# A fitted model's guesses (not first-principles results)

[ML-r²SCAN] Cd1 Cl6 Ga2 Hg3 S2 in No. 2, (10-1) facet: ionisation energy = 6.67 eV
[ML-r2SCAN+rVV10] As8 Ga1 In7 in No. 216: Tr(κ_L)/3 of the isotopically pure material at 300 K (BTE, r2SCAN functional) = 17.5 W/mK
[ML-r²SCAN] Mn15 Ru3 Ti24 Tl2 in No. 12: ΔH_f = -0.17 eV/atom
[ML-r2SCAN+rVV10] As1 Au1 Te1 in No. 29, (110) facet: ionisation energy = 4.93 eV
[ML-r2SCAN+rVV10] amorphous P71W29 oxide (remark: a learned potential made the glass): material density = 3.70 g/cm³
[ML-r²SCAN] Cs4 Si1 Te4 in No. 215, (100) facet: ionisation energy = 3.55 eV
[ML-r2SCAN+D3] a-As0.27Te0.14S0.59 (remark: a learned potential made the glass): energy of formation = 0.01 eV/atom
[ML-RPBE] Ti3VC2In2 in P3m1, (0001) surface: RPBE ΔE_ads(*O) = -3.02 eV